Estimated by a model fitted to DFT

| crystal | symmetry | case | method | binding energy (positive if they attract) (Be_Si(0) + Se_O(+1) → Be_Si–Se_O(+1)) [eV] |
|---|---|---|---|---|
| HfSiO4 | I41/amd | Be on Si's site next to Se on O's site | ML-HSE06 | 4.19 |